# Properties predicted by machine learning for materials that may not exist (not simulated directly)

## amorphous 68Y2O3·32La2O3
ML-r2SCAN+rVV10 results
remark: a learned potential made the glass
volumetric mass density: 5.45 g/cm³

## amorphous 86.4PbO·13.6B2O3
ML-r2SCAN+rVV10 results
remark: a learned potential made the glass
volumetric mass density: 7.41 g/cm³

## amorphous 62.6CaO·25.7SiO2·11.7Al2O3
ML-r2SCAN+rVV10 results
remark: a learned potential made the glass
volumetric mass density: 2.90 g/cm³

## amorphous 91.9TiO2·8.1B2O3
ML-r2SCAN+rVV10 results
remark: a learned potential made the glass
volumetric mass density: 3.68 g/cm³

## amorphous 39HfO2·33ZrO2·23SiO2·5TiO2
ML-r2SCAN+rVV10 results
remark: a learned potential made the glass
volumetric mass density: 6.18 g/cm³

## amorphous 66.7GeO2·23.5B2O3·9.9TiO2
ML-r2SCAN+rVV10 results
remark: a learned potential made the glass
volumetric mass density: 3.05 g/cm³

## Al48Co26Ta14B12 amorphous alloy
ML-r2SCAN results
remark: a learned potential made the glass
volumetric mass density: 6.97 g/cm³

## amorphous 57HfO2·28SiO2·15GeO2
ML-r2SCAN+rVV10 results
remark: a learned potential made the glass
volumetric mass density: 6.46 g/cm³

## Ti59Ta35Si6 amorphous alloy
ML-r2SCAN results
remark: a learned potential made the glass
volumetric mass density: 8.88 g/cm³

## amorphous Al67Si20Ba7Sr6 oxide
ML-r2SCAN+rVV10 results
remark: a learned potential made the glass
volumetric mass density: 3.22 g/cm³

## amorphous 40Bi2O3·26.7Al2O3·33.3ZrO2
ML-r2SCAN+rVV10 results
remark: a learned potential made the glass
volumetric mass density: 6.65 g/cm³

## amorphous Ge16Se61In23
ML-r2SCAN+rVV10 results
remark: a learned potential made the glass
volumetric mass density: 5.02 g/cm³

## Fe63Si8B29 amorphous alloy
ML-r2SCAN results
remark: a learned potential made the glass
volumetric mass density: 6.85 g/cm³

## a-Ga54S46
ML-r2SCAN+rVV10 results
remark: a learned potential made the glass
volumetric mass density: 4.04 g/cm³

## Co66B7P14C13 amorphous alloy
ML-r2SCAN results
remark: a learned potential made the glass
volumetric mass density: 7.66 g/cm³

## a-Ge41P10Se49
ML-r2SCAN+rVV10 results
remark: a learned potential made the glass
volumetric mass density: 4.47 g/cm³